Surrogate-model predictions for known or invented materials (not calculations):

According to ML-RPBE, the (1 0 0) surface of Al3RuZr (Pm-3m, no. 221) has a RPBE adsorption energy of O of -2.03 eV.
According to ML-r2SCAN meta-GGA, Co2Y2Si (Immm, no. 71) has a plasma frequency of 2.90 eV.
At the ML-HSE06 hybrid DFT level, NaCrAs2O7 (C2) shows a high-frequency relative permittivity of 3.20.
At the ML-r2SCAN+rVV10 level, Nb10S19 (Pmc21, no. 26) shows an estimated band gap Eg of 0.00 eV.
According to ML-r2SCAN meta-GGA, CaCoH6 (R-3m) has an enthalpy of formation of -0.32 eV atom⁻¹.
According to ML-HSE06 + SOC, the junction between MgSe and Al0.4375In0.5625Sb on a (001) InP substrate (remark: this method failed a lab check) has a CBO (In0.5625Al0.4375Sb − MgSe) of -0.11 eV.
At the ML-r2SCAN meta-GGA level, Ba2SiSeO6 (C2/m, no. 12) shows an electron effective mass of 1.51 m₀.
According to ML-r2SCAN with HSE06 band edges, O_i in BeHgCu2O5 (P1, no. 1) (remark: further charges may be stable) has a (+/0) thermodynamic transition level above the valence band edge of 0.83 eV.
At the ML-HSE06 hybrid DFT level, In2Pb2S5 (Pmn21, no. 31) shows a high-frequency relative permittivity of 8.1.
At the ML-r2SCAN+rVV10 with HSE06 band edges level, a Pt3Si (110)/AgScO2 (01-12) Schottky contact (remark: this method failed a lab check) shows a φBn of 1.62 eV.
At the ML-r2SCAN meta-GGA level, Cd2BiSbO6 (P21, no. 4) shows an electron effective mass of 0.71 m₀.
At the ML model of a dielectric-dependent hybrid + SOC level, the junction between β-Ga2O3 and β-Ga0.5Al1.5O3 on a (001) β-Al0.75In0.5Ga0.75O3 substrate (remark: this method failed a lab check) shows a VBO (β-Ga2O3 − β-Al1.5Ga0.5O3) of 0.29 eV.
At the ML-r2SCAN with hybrid band edges level, amorphous Si0.8Al0.2O0.76N0.76 on 4H-SiC (remark: a learned potential made the glass; this method failed a lab check) shows a ΔEc (Si0.8Al0.2O0.76N0.76 relative to 4H-SiC) of 1.87 eV.
According to ML-r2SCAN+rVV10, Ge4As2Te7 (0001) on top of TiO2 (100) [P42/mnm] (remark: this method failed a lab check) has an ideal work of separation (W_sep) of 0.27 J/m2.
According to ML-r2SCAN meta-GGA, a-HfO2 with a crystalline W3AlN4 overlayer (remark: a learned potential made the glass) has an unrelaxed work of separation of 2.11 J/m2.
At the ML-r2SCAN+rVV10 level, C16H16ISbO (P21, no. 4) shows a hole effective mass of 6.8 m₀.
At the ML-r2SCAN+rVV10 level, PbSe (110) on top of cubic LaAlO3 (110) (remark: this method failed a lab check) shows an ideal work of separation (W_sep) of 0.67 J/m2.
According to ML-r2SCAN meta-GGA, the (01-12) surface of Co15V2Y2 (R-3m, no. 166) has an E_vac − EF of 4.01 eV.
At the ML-HSE06 hybrid DFT level, MoFeV4ScO16 (P312, no. 149) shows an enthalpy of formation of -2.38 eV atom⁻¹.
According to ML-r2SCAN and PBEsol+U, YbScBiIO4 (P21) has a static k value of 22.7.
At the ML-r2SCAN+rVV10 level, C12H8MnS2O4 (C2/c, no. 15) (remark: without LO-TO splitting) shows a highest-frequency Γ mode without LO–TO splitting of 3270 1/cm.
According to ML-r2SCAN+rVV10, the (21-30) surface of Pd8Zr12N9 (P63/mmc) has an E_vac − EF of 3.58 eV.
According to ML-r2SCAN+rVV10, MoCr3Mg2Te8 (R-3m, no. 166) has a modulus of rigidity of 18.5 GPa.
At the ML-r2SCAN with HSE06 band edges level, HfNi2Si2/Ga2AsP (001) (remark: this method failed a lab check) shows a φBn of 1.11 eV.